phosphorene monolayer in contact with CuZn(110); ML-r2SCAN+rVV10 with HSE06 band edges (remark: this method failed a lab check); ΦBn 0.46 eV
BiOBr monolayer in contact with Al(110); ML-r2SCAN+rVV10 with HSE06 band edges (remark: this method failed a lab check); ΦBn -0.51 eV
α-In2Se3 monolayer (tetrahedral In down) in contact with Mg(10-10); ML-r2SCAN+rVV10 with HSE06 band edges (remark: this method failed a lab check); ΦBn 0.01 eV
MoSSe monolayer (S side down) in contact with Mg(0001); ML-r2SCAN+rVV10 with HSE06 band edges (remark: this method failed a lab check); ΦBn 0.30 eV
phosphorene monolayer in contact with Hf(0001); ML-r2SCAN+rVV10 with HSE06 band edges (remark: this method failed a lab check); ΦBn 0.79 eV
monolayer WSSe (Se side down) on Al(110); ML-r2SCAN+rVV10 with HSE06 band edges (remark: this method failed a lab check); ΦBn 0.69 eV
monolayer MoSi2N4 on Ir(110); ML-r2SCAN+rVV10 with HSE06 band edges (remark: this method failed a lab check); ΦBn 0.28 eV
monolayer WSSe (Se side down) on Sb(0001); ML-r2SCAN+rVV10 with HSE06 band edges (remark: this method failed a lab check); ΦBn 0.78 eV
monolayer BiOBr on Bi(01-12); ML-r2SCAN+rVV10 with HSE06 band edges (remark: this method failed a lab check); ΦBn -0.34 eV
ZrNCl monolayer in contact with Rh(111); ML-r2SCAN+rVV10 with HSE06 band edges (remark: this method failed a lab check); ΦBn 0.25 eV
MoTe2 monolayer in contact with Zn(0001); ML-r2SCAN+rVV10 with HSE06 band edges (remark: this method failed a lab check); ΦBn 0.49 eV
PbI2 monolayer in contact with Ru(11-20); ML-r2SCAN+rVV10 with HSE06 band edges (remark: this method failed a lab check); ΦBn 0.65 eV
monolayer WSe2 on Cu3Au(111); ML-r2SCAN+rVV10 with HSE06 band edges (remark: this method failed a lab check); ΦBn 0.73 eV
GeSe monolayer in contact with AuIn2(111); ML-r2SCAN+rVV10 with HSE06 band edges (remark: this method failed a lab check); ΦBn 0.81 eV
h-BN monolayer in contact with NiSi2(111); ML-r2SCAN+rVV10 with HSE06 band edges (remark: this method failed a lab check); ΦBn 3.20 eV
α-In2Se3 monolayer (octahedral In down) in contact with Ag(111); ML-r2SCAN+rVV10 with HSE06 band edges (remark: this method failed a lab check); ΦBn -0.55 eV